Surrogate-model predictions

Task: estimate the ML-r2SCAN+rVV10 result for a film of P63/mmc Ru (10-10) on I41/amd Sn (110).
Answer: work of separation 3.47 J/m²

Q: What does ML-r2SCAN+rVV10 give for a film of Fm-3m Au (111) on Pnma LaYO3 (110) (remark: this method failed a lab check: work of separation)?
A: The work of separation is 0.89 J/m².

Q: What does ML-r2SCAN+rVV10 give for a film of Cmce Ga (100) on I4/mcm Ta2B (101)?
A: The work of separation is 3.53 J/m².

Q: What does ML-r2SCAN+rVV10 give for a film of Cmcm NiB (111) on I-4 BAsO4 (100) (remark: this method failed a lab check: work of separation)?
A: The work of separation is 0.84 J/m².

Task: estimate the ML-r2SCAN+rVV10 result for Pt (001) deposited on Zr-terminated ZrB2 (0001) (remark: this method has passed no lab check, and failed one on pairs that react).
Answer: work of separation 6.65 J/m²

Q: What does ML-r2SCAN+rVV10 give for a film of Pnnm Pd2B (010) on P42/mnm MoO2 (001)?
A: The work of separation is 1.74 J/m².

Task: estimate the ML-r2SCAN+rVV10 result for a film of P42/mnm IrO2 (100) on Im-3m Ta (110).
Answer: work of separation 5.72 J/m²

Task: estimate the ML-r2SCAN+rVV10 result for a film of Pm-3m PrHg (110) on P4/mbm Nb3Si2 (100).
Answer: work of separation 2.54 J/m²

Q: What does ML-r2SCAN+rVV10 give for a film of Pnma Ni2Ge (100) on R-3m Th3N4 (01-15) (remark: this method failed a lab check: work of separation)?
A: The work of separation is 1.78 J/m².

Q: What does ML-r2SCAN+rVV10 give for Fm-3m Pd(110) on Cmc21 MoP2(111)?
A: The work of separation is 3.65 J/m².

Q: What does ML-r2SCAN+rVV10 give for P42/mnm RuO2(110) on Im-3m Cs(100)?
A: The work of separation is 1.86 J/m².

Q: What does ML-r2SCAN+rVV10 give for Zn (0001) deposited on 4H-type SiC (10−10) (remark: this method failed its lab check)?
A: The work of separation is 2.01 J/m².

Q: What does ML-r2SCAN+rVV10 give for a film of Im-3m Ta (110) on Fm-3m Co2FeSi (100)?
A: The work of separation is 5.25 J/m².

Task: estimate the ML-r2SCAN+rVV10 result for a film of Pm-3m FeNi3 (110) on C2/c LaNbO4 (110) (remark: this method failed a lab check: work of separation).
Answer: work of separation 1.24 J/m²

Q: What does ML-r2SCAN+rVV10 give for a film of Fm-3m Ac (111) on Pm-3m ZrRu (110)?
A: The work of separation is 2.53 J/m².

Q: What does ML-r2SCAN+rVV10 give for Rh (001) deposited on TaSi2 (0001) (remark: this method has passed no lab check, and failed one on pairs that react)?
A: The work of separation is 5.5 J/m².

Task: estimate the ML-r2SCAN+rVV10 result for a film of P63/mmc MgMoN2 (10-12) on F-43m VFeSb (100).
Answer: work of separation 2.65 J/m²

Task: estimate the ML-r2SCAN+rVV10 result for a film of P4/mmm TiAl (001) on Pbcm PbO (100) (remark: this method failed a lab check: work of separation).
Answer: work of separation 1.32 J/m²

Task: estimate the ML-r2SCAN+rVV10 result for Pb (111) deposited on Li3PO4 (010) (remark: this method failed a lab check: a work of adhesion's change between two substrates).
Answer: work of separation 0.35 J/m²

Q: What does ML-r2SCAN+rVV10 give for Cmcm Pd3S(001) on I4/mmm HfH2(101)?
A: The work of separation is 2.59 J/m².

Q: What does ML-r2SCAN+rVV10 give for a film of I4/mmm Mn2Au (103) on P6/mmm NbAu2 (11-20)?
A: The work of separation is 3.33 J/m².

Q: What does ML-r2SCAN+rVV10 give for a film of P4/mmm BaNb4O6 (100) on Fm-3m CoSi2 (110)?
A: The work of separation is 2.77 J/m².

Q: What does ML-r2SCAN+rVV10 give for a film of P63/mmc Ta4AlC3 (0001) on P63/mmc MoTe2 (0001) (remark: this method failed a lab check: work of separation)?
A: The work of separation is 1.6 J/m².

Task: estimate the ML-r2SCAN+rVV10 result for a film of Pm-3m TbZn (100) on Pbcn CaNb2O6 (010) (remark: this method failed a lab check: work of separation).
Answer: work of separation 2.37 J/m²